Machine-learning estimates, not calculations

Calculations on W(100) [Im-3m] on a Ni3N(0001) [P6322] substrate with estimated r²SCAN+rVV10 yield a work of interfacial separation of 5.3 J m⁻².

With estimated r²SCAN+rVV10, we obtain for P4132 Nb3Al2C(100) on P63mc CuI(11-20) (remark: this method failed a lab check: work of separation) a work of interfacial separation of 1.8 J m⁻².

With estimated r²SCAN+rVV10, we obtain for RbLuO2(10-14) [R-3m] on a CeO2(111) [Fm-3m] substrate a work of interfacial separation of 1 J m⁻².

With estimated r²SCAN+rVV10, we obtain for Fm-3m CoSi2(111) on Cmcm Zr3AlN(010) a work of interfacial separation of 4.1 J m⁻².

Calculations on Tl(10-10) [P63/mmc] on an Al(110) [Fm-3m] substrate with estimated r²SCAN+rVV10 yield a work of interfacial separation of 1 J m⁻².

Calculations on Sn(101) [I41/amd] on a CaO(100) [Fm-3m] substrate with estimated r²SCAN+rVV10 (remark: this method failed a lab check: work of separation) yield a work of interfacial separation of 0.6 J m⁻².

Calculations on the Mg(0001)/WC-terminated W2C(110) (ζ-Fe2N structure) interface with estimated r²SCAN+rVV10 (remark: this method has passed no lab check, and failed one on pairs that react) yield a work of separation (WoS) of 2.8 J m⁻².

Calculations on Nb3Al2C(110) [P4132] on a Bi2MgO6(110) [P42/mnm] substrate with estimated r²SCAN+rVV10 (remark: this method failed a lab check: work of separation) yield a work of interfacial separation of 7 J m⁻².

With estimated r²SCAN+rVV10, we obtain for P63/mmc AuSn(0001) on Pm-3m Ti3AlC(111) a work of interfacial separation of 3.1 J m⁻².

With estimated r²SCAN+rVV10, we obtain for LiF(100) [Fm-3m] on a MgAl2Se4(0001) [R-3m] substrate a work of interfacial separation of 0.2 J m⁻².

With estimated r²SCAN+rVV10, we obtain for Ti3InN(111) [Pm-3m] on a ScGe(001) [Cmcm] substrate a work of interfacial separation of 2.6 J m⁻².

With estimated r²SCAN+rVV10, we obtain for Cmc21 Zn2PN3(100) on P42/mbc SeO2(100) a work of interfacial separation of 0.5 J m⁻².

With estimated r²SCAN+rVV10, we obtain for Nb3Pt(110) [Pm-3n] on a Ti5Si3(10-10) [P63/mcm] substrate a work of interfacial separation of 5.4 J m⁻².

Calculations on FePt(001) [P4/mmm] on an AgIn5Se8(001) [P-42m] substrate with estimated r²SCAN+rVV10 (remark: this method failed a lab check: work of separation) yield a work of interfacial separation of 2.2 J m⁻².

Calculations on BiVO4(110) [C2/c] on a SrO(100) [Fm-3m] substrate with estimated r²SCAN+rVV10 yield a work of interfacial separation of 0.6 J m⁻².

Calculations on AlP(110) [F-43m] on a BaB2Se6(001) [Cmce] substrate with estimated r²SCAN+rVV10 yield a work of interfacial separation of 0.3 J m⁻².

With estimated r²SCAN+rVV10, we obtain for NiSb2(101) [Pnnm] on a TaN(100) [Fm-3m] substrate a work of interfacial separation of 1.6 J m⁻².

Calculations on P4/mbm Hf3Si2(100) on Im-3m W(110) with estimated r²SCAN+rVV10 yield a work of interfacial separation of 4.6 J m⁻².

With estimated r²SCAN+rVV10, we obtain for MgPd(110) [Pm-3m] on a Ra(110) [Im-3m] substrate a work of interfacial separation of 1.4 J m⁻².

With estimated r²SCAN+rVV10, we obtain for Pnma Ir2Si(001) on Fm-3m MgSe(100) (remark: this method failed a lab check: work of separation) a work of interfacial separation of 1.2 J m⁻².

With estimated r²SCAN+rVV10, we obtain for Co(111) [Fm-3m] on an As2O5(110) [P212121] substrate (remark: this method failed a lab check: work of separation) a work of interfacial separation of 1.8 J m⁻².

Calculations on P63/mmc La(0001) on P63mc AlN(0001)B with estimated r²SCAN+rVV10 (remark: this method failed a lab check: work of separation) yield a work of interfacial separation of 2.5 J m⁻².

Calculations on HfN(100) [Fm-3m] on a Ra(100) [Im-3m] substrate with estimated r²SCAN+rVV10 yield a work of interfacial separation of 0.7 J m⁻².

With estimated r²SCAN+rVV10, we obtain for CaSe(100) [Fm-3m] on a BaZrN2(001) [P4/nmm] substrate a work of interfacial separation of 1 J m⁻².

With estimated r²SCAN+rVV10, we obtain for Ti6Ge5(110) [Ibam] on a ScPt(110) [Pm-3m] substrate a work of interfacial separation of 2.6 J m⁻².

With estimated r²SCAN+rVV10, we obtain for Fm-3m NaI(100) on I-42m Zr3GeO8(001) a work of interfacial separation of 0.3 J m⁻².

With estimated r²SCAN+rVV10, we obtain for Ibam Ba2ZnBi2(010) on I41/a SrWO4(101) a work of interfacial separation of 0.6 J m⁻².

With estimated r²SCAN+rVV10, we obtain for the Au(111)/CdF2(111) (fluorite structure) interface (remark: this method failed a lab check: a work of adhesion's change between two substrates) a work of separation (WoS) of 0.6 J m⁻².

Calculations on Cd(0001) [P63/mmc] on a ZrW2(100) [Fd-3m] substrate with estimated r²SCAN+rVV10 yield a work of interfacial separation of 3 J m⁻².

Calculations on TiSb2(101) [I4/mcm] on a NdSb(100) [Fm-3m] substrate with estimated r²SCAN+rVV10 yield a work of interfacial separation of 1.1 J m⁻².

With estimated r²SCAN+rVV10, we obtain for TiSi2(001) [Fddd] on a CdTe(111)B [F-43m] substrate (remark: this method failed a lab check: work of separation) a work of interfacial separation of 1.2 J m⁻².

With estimated r²SCAN+rVV10, we obtain for Y2C(0001) [R-3m] on a SiTe2(0001) [P-3m1] substrate a work of interfacial separation of 3 J m⁻².